{"compound": "monoclinic Sr3Ca6Ga4Ni2As8P4", "space_group": "C2/m", "method": "ML-DFT-r2SCAN", "estimated bandgap [eV]": 0.00}